Predictions of a model fitted to DFT for possibly hypothetical materials (not calculations):

[an ML model of the study of adsorption in HSE06+D4 (starting from r2SCAN's structures)] ScCoIn (130) surface [Cmcm]: adsorption energy of O by HSE06+D4 = -2.1 eV